Calculated results with some random noise added

{"formula": "anatase TiO2", "case": "+4 state of Hf on interstitial sites", "xc": "approximate r2SCAN", "migration energy (in all three dimensions) [eV]": 1.96}